Rough figures, taken from calculations and perturbed at random

Formula	Symmetry	System	Functional	Result
wurtzite beryllium oxide	-	hydrogen–vacancy defect pair (H<sub>i</sub>–V<sub>O</sub>)	approximate hybrid DFT (HSE06)	(-3/-1) charge transition level above the VBM 8.37 eV
boron nitride	F-43m	magnesium–carbon defect pair (Mg<sub>B</sub>–C<sub>N</sub>)	approximate hybrid DFT (HSE06)	(0/+1) charge transition level above the VBM -0.25 eV